We used a machine-learned model to estimate what the named method would give for every value below; these are not calculations or measurements. Some random noise has been added.

Checked the ML-r2SCAN+rVV10 relaxed film-substrate work of separation for a film of Au(001) on Fe2P-type Pd2Si(0001) with O at 2/3 monolayer coverage at the interface (remark: this method has passed no lab check, and failed one on pairs that react) and got 0.9 J/m².
We report the ML-r2SCAN relaxed work of separation for an overlayer of Nb(110) on ζ-Fe2N-type Mo2C(111) with 8.2 atoms of H per square nanometre at the buried interface (remark: not checked against measurements) as 2.68 J/m2.
For the Ir(111)-on-V-ended aluminium diboride-type VB2(0001) interface carrying 9.3e14 atoms/cm² of B (remark: not checked against measurements), we find the ML-r2SCAN work of separation to be 4.3 J/m².
The ML-r2SCAN+rVV10 interfacial work of separation for Ti-ended Ti5Si3(0001) (Mn5Si3 structure) covered first with 8.4e14 atoms/cm² of Cl and then with Sr(001) (remark: this method has passed no lab check, and failed one on pairs that react) is 1.0 J/m2.
The table lists the ML-r2SCAN film-substrate work of separation (including relaxation, with the impurity remaining on the surface where it is more stable) for the CuAu(101)/calcium hexaboride-type YB6(111) interface with 0.72 ML of O (remark: not checked against measurements) as about 0.1 J/m².
Modelling a layer of Cu(111) on a substrate of Ta-ended Ta2N(0001) (ε-Fe2N structure) with N at 8.3 atoms per nm² sandwiched between them (remark: not checked against measurements) with ML-r2SCAN, one finds that the work of separation (relaxed, with the impurity staying on whichever surface gives the lower energy) is about 1.7 J/m².
